a-Si0.63Al0.22Sc0.15O1.32N0.33 was studied in ML-hybrid DFT (HSE06) (remark: a learned potential made the glass), where its estimated energy gap including band tails equals 4.5 eV. amorphous 48.1Al2O3-26.7TiO2-25.2GeO2 (mol%) was studied in ML-DFT (r2SCAN) (remark: a learned potential made the glass), where its estimated energy gap including band tails equals 3.3 eV. a-Ga37Sb7Te56 was studied in ML-r2SCAN+D3 (remark: a learned potential made the glass), where its estimated electronic gap not counting tail states equals 1.3 eV. amorphous 77.8SiO2-12.6Y2O3-7.2Sc2O3-2.4TiO2 (mol%) was studied in ML-DFT (r2SCAN) (remark: a learned potential made the glass), where its estimated energy gap including band tails equals 4.1 eV. a-Sb36Si6Ga38Se20 was studied in ML-r2SCAN+D3 (remark: a learned potential made the glass), where its estimated electronic gap not counting tail states equals 1.3 eV. Within ML-hybrid DFT (HSE06), amorphous 55.8Al2O3-33.3SiO2-10.8La2O3 (mol%) (remark: a learned potential made the glass) is found to have an estimated energy gap including band tails of 5.5 eV. Within ML-DFT (r2SCAN), amorphous Si46Al35La19 oxide (remark: a learned potential made the glass) is found to have an estimated energy gap including band tails of 4.3 eV. Within ML-hybrid DFT (HSE06), amorphous As23Se17Ge15Te34S11 (remark: a learned potential made the glass) is found to have an estimated electronic gap not counting tail states of 1.7 eV. a-Ge40Ga16S44 was studied in ML-r2SCAN+D3 (remark: a learned potential made the glass), where its estimated electronic gap not counting tail states equals 1.6 eV. Within ML-hybrid DFT (HSE06), amorphous Se76Sc24 oxide (remark: a learned potential made the glass) is found to have an estimated energy gap including band tails of 4.5 eV. amorphous 76.5SiO2-23.5La2O3 (mol%) was studied in ML-hybrid DFT (HSE06) (remark: a learned potential made the glass), where its estimated energy gap including band tails equals 5.8 eV. amorphous Ti61Si27Y12 oxide was studied in ML-hybrid DFT (HSE06) (remark: a learned potential made the glass), where its estimated energy gap including band tails equals 4.2 eV. Within ML-hybrid DFT (HSE06), amorphous 54SrO-26SiO2-20TiO2 (mol%) (remark: a learned potential made the glass) is found to have an estimated energy gap including band tails of 4.8 eV. amorphous 50.5Al2O3-23.3La2O3-20.4Ta2O5-5.8SiO2 (mol%) was studied in ML-DFT (r2SCAN) (remark: a learned potential made the glass), where its estimated energy gap including band tails equals 4.1 eV. Within ML-hybrid DFT (HSE06), a-As16Si9S75 (remark: a learned potential made the glass) is found to have an estimated electronic gap not counting tail states of 3.1 eV. a-Mg0.49Si0.46Ti0.05O1.315N0.13 was studied in ML-hybrid DFT (HSE06) (remark: a learned potential made the glass), where its estimated energy gap including band tails equals 4.3 eV.